Ta$_{U}$ in Ba$_2$ScUS$_6$ (P2$_1$/c) was studied in ML-r²SCAN+rVV10 with HSE06 band edges (remark: further charges may be stable), where its (+/0) level relative to the valence band maximum equals 1.36 eV.
Within ML-r²SCAN+rVV10 with HSE06 band edges, V$_{Se}$ in LaCaAlSe$_4$ (Imma) (remark: further charges may be stable) is found to have a (+/0) level relative to the valence band maximum of 1.24 eV.
Within ML-DD-RSH-CAM, V$_{F}$ in Ba$_2$NF (R-3m) (remark: further charges may be stable) is found to have a (+/0) level relative to the valence band maximum of 1.54 eV.
Within ML-r²SCAN with HSE06 band edges, N$_{P}$ in zinc silicon phosphide (I-42d) (remark: further charges may be stable) is found to have a (+/0) level relative to the valence band maximum of 0.01 eV.
Within ML-hybrid DFT (HSE06), v$_{O}$ in Li$_4$TaV$_3$O$_{12}$ (R3) (remark: further charges may be stable) is found to have a (+/0) level relative to the valence band maximum of 4.02 eV.
Sb vacancy in K2NiSb2 (Cmcm) was studied in ML-r²SCAN with HSE06 band edges (remark: further charges may be stable), where its (+/0) level relative to the valence band maximum equals 0.64 eV.
Within ML-hybrid DFT (HSE06), Zr$_{Sc}$ in scandium disilicate (Fd-3m) (remark: further charges may be stable) is found to have a (+/0) level relative to the valence band maximum of 4.68 eV.
Within ML-DD-RSH-CAM, Pt$_{O}$ in Ba$_4$Pt$_3$O$_9$ (P1) (remark: further charges may be stable) is found to have a (+/0) level relative to the valence band maximum of 1.36 eV.
Within ML-r²SCAN with HSE06 band edges, Li$_{i}$ in lithium triniobate (C2/c) (remark: further charges may be stable) is found to have a (+/0) level relative to the valence band maximum of 4.12 eV.
Within ML-DD-RSH-CAM, Dy$_{Mg}$ in Li$_2$MgBr$_4$ (Cmmm) (remark: further charges may be stable; 4f levels left out) is found to have a (+/0) level relative to the valence band maximum of 5.86 eV.
V$_{V}$ in La$_4$V$_2$O$_{11}$ (P-1) was studied in ML-hybrid DFT (HSE06) (remark: further charges may be stable), where its (+/0) level relative to the valence band maximum equals 1.60 eV.
Within ML-r²SCAN with HSE06 band edges, Zr on Lu's site in CaLu2O4 (Pnma) (remark: further charges may be stable) is found to have a (+/0) level relative to the valence band maximum of 4.77 eV.